Approximate values from a learned model for materials that may not exist (not simulated directly)

ML-r2SCAN on a learned potential's paths run on ZnGa2O4 (Fd-3m), Zn migration by the vacancy mechanism, charge: 2, path: the easiest finished: migration energy barrier = 0.62 eV
ML-HSE06 on a learned potential's paths run on Ga2 Ru1 (Fddd), Ga diffusion via vacancies, path: the easiest finished: migration energy barrier = 0.54 eV
ML-r2SCAN+U on a learned potential's paths run on Al1 Ba5 Mo2 O11 (Pnma), Ba diffusion via vacancies, ion charge: 2, path: the easiest finished: migration energy barrier = 1.54 eV
ML-r2SCAN on a learned potential's paths run on AlPO3 (P-3m1), O migration by the vacancy mechanism, charge: -2, path: the easiest finished: migration energy barrier = 1.15 eV
ML-HSE06 on a learned potential's paths run on Bi4 O18 Si5 Sn1 (Pm), Sn diffusion via vacancies, ion charge: 3, path: the easiest finished: migration energy barrier = 2.50 eV
ML-HSE06 on a learned potential's paths run on C13H22O (P-1), C diffusion via vacancies, ion charge: 2, path: the easiest finished: migration energy barrier = 1.03 eV
ML-HSE06 on a learned potential's paths run on CaThP2 (R-3m), Th migration by the vacancy mechanism, charge: 1, path: the easiest finished: migration energy barrier = 2.33 eV
ML-HSE06 on a learned potential's paths run on RhP4 (C2/c), P migration by the vacancy mechanism, path: the easiest finished: migration energy barrier = 0.91 eV
ML-HSE06 on a learned potential's paths run on Ge1 Ir4 Se14 Si3 (Cmcm), Ir diffusion via vacancies, ion charge: 3, path: the easiest finished: migration energy barrier = 2.46 eV
ML-r2SCAN on a learned potential's paths run on PbS2 (lead(IV) sulfide) (Pbcn), S diffusion via vacancies, path: the easiest finished: migration energy barrier = 0.58 eV
ML-r2SCAN on a learned potential's paths run on Ga1 Ni7 P3 Pd2 (R-3m), diffusion of interstitial Pd, path: the easiest finished: migration energy barrier = 0.53 eV
ML-r2SCAN on a learned potential's paths run on Ga3 In1 P4 (P-43m), diffusion of interstitial Ga, ion charge: 3, path: the easiest finished: migration energy barrier = 1.06 eV
ML-r2SCAN on a learned potential's paths run on Ba1 Ca1 O3 (R3m), Ba diffusion via vacancies, ion charge: 2, path: the easiest finished: migration energy barrier = 1.96 eV
ML-r2SCAN on a learned potential's paths run on CdP4 (P-1), P migration by the vacancy mechanism, path: the easiest finished: migration energy barrier = 0.58 eV
ML-r2SCAN on a learned potential's paths run on BaSiO3 (P63/mmc), O migration by the vacancy mechanism, charge: -2, path: the easiest finished: migration energy barrier = 0.76 eV
ML-r2SCAN on a learned potential's paths run on Au3 Ge1 Hf2 Mo1 Pt1 Sr1 (C2), Pt diffusion via vacancies, path: the easiest finished: migration energy barrier = 2.66 eV
ML-HSE06 on a learned potential's paths run on C3H12Li2N6O7S (C2/c), C diffusion via vacancies, ion charge: 2, path: the easiest finished: migration energy barrier = 1.46 eV
ML-r2SCAN on a learned potential's paths run on Cr1 P1 W1 (P-62m), Cr diffusion via vacancies, path: the easiest finished: migration energy barrier = 2.28 eV
ML-r2SCAN on a learned potential's paths run on Pt7 Ta1 (P-6m2), Pt diffusion via vacancies, path: the easiest finished: migration energy barrier = 1.18 eV
ML-HSE06 on a learned potential's paths run on RaO (P4/nmm), Ra migration by the vacancy mechanism, charge: 2, path: the easiest finished: migration energy barrier = 1.00 eV
ML-r2SCAN on a learned potential's paths run on Ba1 Ni2 O3 (Cmmm), Ba diffusion via vacancies, ion charge: 2, path: the easiest finished: migration energy barrier = 2.04 eV
ML-HSE06 on a learned potential's paths run on ZnSe (Fm-3m), Se migration by the vacancy mechanism, charge: -2, path: the easiest finished: migration energy barrier = 0.98 eV
ML-HSE06 on a learned potential's paths run on Co3 Cr1 Li4 O8 (R-3m), Cr diffusion via vacancies, ion charge: 2, path: the easiest finished: migration energy barrier = 2.72 eV
ML-r2SCAN on a learned potential's paths run on Ag10 Ga4 Ru4 Sn10 Sr1 (P-3m1), diffusion of interstitial Sn, path: the easiest finished: migration energy barrier = 0.56 eV
ML-r2SCAN+U on a learned potential's paths run on VS2 (vanadium disulfide) (P4_2/mnm), S diffusion via vacancies, ion charge: -2, path: the easiest finished: migration energy barrier = 0.75 eV
ML-r2SCAN on a learned potential's paths run on Ge3 O1 Y5 (P6_3/mcm), diffusion of interstitial O, path: the easiest finished: migration energy barrier = 0.68 eV
ML-r2SCAN on a learned potential's paths run on CdS (cadmium sulphide) (P6_3mc), Cd diffusion via vacancies, ion charge: 2, path: the easiest finished: migration energy barrier = 0.85 eV
ML-HSE06 on a learned potential's paths run on Ba2 Hg1 Sb2 (Ibam), diffusion of interstitial Sb, path: the easiest finished: migration energy barrier = 0.47 eV
ML-r2SCAN on a learned potential's paths run on Ba3 Mo5 (I4/mcm), Mo diffusion via vacancies, path: the easiest finished: migration energy barrier = 1.25 eV
ML-r2SCAN on a learned potential's paths run on Ca3 Ge5 (Cmcm), diffusion of interstitial Ge, path: the easiest finished: migration energy barrier = 0.37 eV
ML-HSE06 on a learned potential's paths run on B6 Cr1 O18 Sc1 Sr6 (R-3), Sr diffusion via vacancies, ion charge: 2, path: the easiest finished: migration energy barrier = 1.73 eV
ML-r2SCAN on a learned potential's paths run on Ac1 La1 N2 (R-3m), N diffusion via vacancies, path: the easiest finished: migration energy barrier = 1.38 eV